Machine-learning estimates, not calculations

| Formula | Method | Remark | Work of separation (WoS) [J m⁻²] |
|---|---|---|---|
| I4/mmm In(001) on P42/mnm MgSb2O6(100) | estimated r2SCAN+rVV10 | this method failed a lab check: work of separation | 1.24 |
| hexagonal MgTe(10-10)/rhombohedral BaSiF6(10-10) stack | estimated r2SCAN+rVV10 | - | 0.37 |